formula, space group, theory, electron density of states mass [m_e]
GeSc4Te7, P-3m1, ML-HSE06 + spin-orbit coupling, 1.17
Ba6Na2TiIrO12, P1, ML-r²SCAN, 10.0
trigonal C5H5N3OSe, "P-3m1, No. 164", ML-r2SCAN+rVV10, 4.1
triclinic CsK2Rb13Cl14, "P-1, No. 2", ML-r2SCAN+rVV10, 0.39
cubic Pr3Sb5O12, "I-43m, No. 217", ML-r²SCAN, 7.5
tetragonal YScZrO5, "P4mm, No. 99", ML-r²SCAN, 0.85
triclinic C11H16La2O5S, "P-1, No. 2", ML-r2SCAN+rVV10, 10.3
tetragonal Ba3Al2WO9, "P42/mmc, No. 131", ML-r²SCAN, 1.65
orthorhombic Al4Mn2PtO10, "Cmce, No. 64", ML-r2SCAN+U, 3.9
triclinic Li4Th2SnGeSe8, "P-1, No. 2", ML-r2SCAN+rVV10, 1.61
orthorhombic Cs4AgBr3, "Cmmm, No. 65", ML-r2SCAN+rVV10, 1.26
tetragonal Ba2AcZr3AsO8, "P4/nmm, No. 129", ML-r2SCAN+U, 0.89
monoclinic K3Tl2GdO6, "C2/m, No. 12", ML-r²SCAN, 0.35
trigonal yttrium tantalate, "P31, No. 144", ML-r²SCAN, 5.5
Si2BiP3H2O12, Cc, ML-r²SCAN, 5.8
C8H24Bi2InP, P-1, ML-r2SCAN+rVV10, 2.47
orthorhombic GaNb3O9, "Pmc21, No. 26", ML-r²SCAN, 2.13
RbAg2NbS4, P21, ML-r2SCAN+rVV10, 2.9
S20H14F4O4, P-1, ML-r2SCAN+rVV10, 4.8
cubic Sr2YOsO6, "Fm-3m, No. 225", ML-r²SCAN, 1.35
Hg3SnSe2F6, P-1, ML-r2SCAN+U, 0.47
tetragonal YBi2O4Br, "P4/mmm, No. 123", ML-r²SCAN, 0.263
triclinic C5H5NIBr, "P-1, No. 2", ML-r2SCAN+rVV10, 5.0
monoclinic Sn2(O2)F6, "P21/c, No. 14", ML-r²SCAN, 2.14
cubic NiPuF6, "Fm-3m, No. 225", ML-r²SCAN, 18.5
LaScCr2O6, R3, ML-r2SCAN+U, 4.2
rhombohedral C21H21ClPb, "R3, No. 146", ML-r2SCAN+rVV10, 4.3
In3Al5O12, C2/m, ML-r2SCAN+U, 0.35
BaTaO3Cl, Pnma, ML-r²SCAN, 2.12
TaCoSn, F-43m, ML-r²SCAN, 2.48
orthorhombic RbNaH2Cl4, "Ima2, No. 46", ML-r²SCAN, 0.47
monoclinic Tl2SnAg2F4, "C2/m, No. 12", ML-r2SCAN+rVV10, 1.11